Compound, Symmetry, Case, Theory, Remark, Result
triclinic ScNb5Sn2O18, "P-1, triclinic", -, ML-r²SCAN+rVV10, -, bulk modulus 162 GPa
triclinic TlPbCuSb2S5, "P-1, triclinic", (111) facet, ML-r²SCAN, -, ionization potential (IP) 4.7 eV
cubic CO2, "Pa-3, cubic", samarium at an interstitial site (Sm_i), "an ML model of the study of a defect (r²SCAN+rVV10, against HSE06's band edges)", further charges may be stable, "energy of formation of the defect with the Fermi energy at the gap centre, in the growth limit that favours it 5.7 eV"
ML SnS contacted by Sc(0001), -, -, ML-r²SCAN+rVV10 with HSE06 band edges, this method failed a lab check, Ec − EF at the interface 0.9 eV
triclinic MnMoO3(SeO3)·H2O, "P-1, triclinic", -, ML-r²SCAN+U, -, me* 6 m_e
tetragonal Au3ZnSb2, "I4/mmm, tetragonal", -, ML-r²SCAN, -, shear modulus 20 GPa
monoclinic NaNb31Hg4Ge, "P2_1, monoclinic", (301) facet, ML-r²SCAN, -, surface energy σ 1.9 J/m2
film of Ca(111) on TiSi(110) (FeB structure), -, -, ML-r²SCAN+rVV10, this method failed a lab check, interfacial work of separation 1.8 J/m2
tetragonal Pd2Si3, "P-4c2, tetragonal", -, ML-r²SCAN, without LO-TO splitting, highest Γ-point phonon frequency 388 cm^-1
LuYO2(O2), Cm, Cl on O's site, ML-HSE, further charges may be stable, (0/+1) charge transition level above the VBM 2.3 eV
ML HfS2 contacted by Al(110), -, -, ML-r²SCAN+rVV10 with HSE06 band edges, this method failed a lab check, Ec − EF at the interface 0.3 eV
monoclinic AgBeAlSe3, "P2_1, monoclinic", -, ML-r²SCAN+rVV10, -, shear modulus 26 GPa
SrGa2Te4(010)/Cu3NbS4(110) heterostructure, -, -, ML-r²SCAN+rVV10 with HSE06 band edges, -, barrier height for holes going from SrGa2Te4 to Cu3NbS4 0.7 eV
amorphous Si57B36Ca7 oxide, -, -, ML-r²SCAN+rVV10, a learned potential made the glass, elastic modulus 49 GPa
amorphous Si74Al19Y7 oxide, -, -, ML-r²SCAN, a learned potential made the glass, predicted band gap including tail states 4.8 eV
crystalline Sc3Zr deposited on SiO2, -, -, ML-r²SCAN, a learned potential made the glass, unrelaxed interfacial separation energy per unit area 4.0 J/m2